Machine-learning estimates, not calculations

At the surrogate HSE06 level, a nearest-neighbor pair of Zr at a Hf site and Te substituting for O in monoclinic HfO2 shows an association energy for Te_O(+2) + Zr_Hf(0) → Te_O–Zr_Hf(+2) of 0.19 eV. According to ML-estimated HSE06, Cl substituting for C directly beside the S-on-Si substitution in 4H-SiC has a binding energy (attraction positive) for Cl_C(0) + S_Si(0) → Cl_C–S_Si(0) of 2.29 eV. According to estimated HSE06, a Co interstitial beside C in place of one Si atom in diamond cubic Si has a Fermi-level-dependent binding energy at the valence band's top of -0.11 eV.